Please note that all values here are machine-learned estimates of the indicated method's results, not actual calculations or measurements. Some random noise has been added.

Checked the estimated HSE06 interstitial trapping energy for an interstitial scandium atom held at a monovacancy with two S substituted in its first shell in diamond cubic elemental silicon (remark: all defects neutral) and got 2.5 eV.
Property: interstitial-to-cluster binding energy; system: an interstitial chromium atom added to a single Se4V defect in diamond cubic silicon (Fd-3m, cubic) (remark: all defects neutral); estimated HSE06 value: -0.4 eV.
Entry for hydrogen at an interstitial site attached to the vacancy-centred In4V cluster in α-Ge: estimated HSE06 interstitial binding energy (relative to the existing neutral cluster and a distant neutral interstitial, positive if bound) = 1.0 eV.
Method: estimated HSE06; property: E_bind (neutral defects, > 0 is attractive); structure: the Cu–Ga complex (Cu_i–Ga_Si) in zinc blende Si0.5Ge0.5 (an ordered alloy); value: 1.4 eV.
In the case of the O–Br complex (Oᵢ–Br_{Si}) in zinc blende SiGe (an ordered alloy), the binding energy of the complex (energy cost of separating the pair) for neutral defects from estimated HSE06 is 0.5 eV.
When the F-W pair ($\mathrm{F_{i}}$–$\mathrm{W_{i}}$) in diamond-cubic Ge (Fd$\bar{3}$m) is treated with estimated HSE06, the complex binding energy (neutral pair from neutral constituents, isolated defects minus complex) is about 0.3 eV.
Estimated HSE06 | Be on Si's site next to interstitial Li in diamond cubic Si (Fd-3m) | E_bind (positive means attraction) for neutral pair from neutral constituents | 1.5 eV
For a Ptᵢ-Cuᵢ pair in Si, the estimated HSE06 association energy (neutral pair from neutral constituents, positive means attraction) is 0.8 eV.
Within the estimated HSE06 approximation, the binding energy of the complex (energy cost of separating the pair) for neutral pair from neutral constituents for a complex of an interstitial Au atom and a Cr substitutional on Si (Au$_{i}$–Cr$_{Si}$) in zinc-blende Si$_{0.5}$Ge$_{0.5}$ (No. 216, ordered alloy) takes the value 2.3 eV.
The estimated HSE06 data give the total binding energy for a vacancy decorated with one N and two Al on adjacent substitutional sites in Si (remark: all defects neutral) as about 4.4 eV.
